ML estimates for real and hypothetical materials (not calculations).

When the junction between InₓAl₁₋ₓP (x = 0.875) and In₀.₃₇₅Ga₀.₆₂₅As₀.₂₅P₀.₇₅ grown on GaAs(001) is calculated with ML-HSE06 + spin-orbit coupling (remark: this method failed a lab check), the valence-band offset (In₀.₈₇₅Al₀.₁₂₅P minus In₀.₃₇₅Ga₀.₆₂₅As₀.₂₅P₀.₇₅) is -0.09 eV.